# ML estimates

Within ML-r²SCAN+rVV10, CdCl$_{2}$(0001) with a BaZrO$_{3}$(100) overlayer (remark: this method failed a lab check) is found to have a work of separation of 0.31 J/m².
PtSi(100) with an Al(111) overlayer was studied in ML-r²SCAN+rVV10 (remark: this method failed a lab check), where its work of separation equals 2.56 J/m².
Within ML-r²SCAN+rVV10, ZnAs(100) with a Mo(110) overlayer (remark: this method failed a lab check) is found to have a work of separation of 2.81 J/m².
ScNbO$_{4}$(010) with a Si$_{3}$Ge(110) [diamond structure (100)] overlayer was studied in ML-r²SCAN+rVV10 (remark: this method failed a lab check), where its work of separation equals 1.20 J/m².
Within ML-r²SCAN+rVV10, Im-3m Cr(100) on P-31m SrSb2O6(10-11) (remark: this method failed a lab check) is found to have a work of separation of 2.84 J/m².
monoclinic HfZrO$_{4}$(102) [ferroelectric hafnia (210)] with a Ti(0001) overlayer was studied in ML-r²SCAN+rVV10 (remark: this method failed a lab check), where its work of separation equals 2.55 J/m².
Within ML-r²SCAN+rVV10, Ba$_{3}$GeO(010) with a WN(0001) overlayer, fit 2 (remark: this method failed a lab check) is found to have a work of separation of 2.34 J/m².
Be$_{2}$C(111) with a β-W(100) overlayer was studied in ML-r²SCAN+rVV10 (remark: this method failed a lab check), where its work of separation equals 2.70 J/m².
Within ML-r²SCAN+rVV10, R-3c Ba3W2O9(01-12) on I41/amd Sn(100) (remark: this method failed a lab check) is found to have a work of separation of 0.52 J/m².
Within ML-r²SCAN+rVV10, NaErS$_{2}$(10-14) with a Ga$_{4}$GeO$_{8}$(001) overlayer, fit 2 (remark: this method failed a lab check) is found to have a work of separation of 1.00 J/m².
hexagonal MoS$_{2}$(0001) with a SrMnO$_{3}$(110) overlayer was studied in ML-r²SCAN+rVV10 (remark: this method failed a lab check), where its work of separation equals 0.33 J/m².
V$_{3}$Sn(100) with a Sr$_{3}$As$_{4}$(110) overlayer was studied in ML-r²SCAN+rVV10 (remark: this method failed a lab check), where its work of separation equals 2.06 J/m².
Within ML-r²SCAN+rVV10, CuAu(101) with a MgMoN$_{2}$(10-12) overlayer (remark: this method failed a lab check) is found to have a work of separation of 2.25 J/m².
CaO$_{2}$H$_{2}$(0001) with a hexagonal NbN(10-10) overlayer, fit 2 was studied in ML-r²SCAN+rVV10 (remark: this method failed a lab check), where its work of separation equals 0.44 J/m².
Ca(110) with a Cu$_{6}$Sn$_{5}$(100) overlayer was studied in ML-r²SCAN+rVV10 (remark: this method failed a lab check), where its work of separation equals 2.06 J/m².
AlInAs$_{2}$(100) [zincblende (110)] with a RuP$_{2}$(101) overlayer, fit 2 was studied in ML-r²SCAN+rVV10 (remark: this method failed a lab check), where its work of separation equals 1.61 J/m².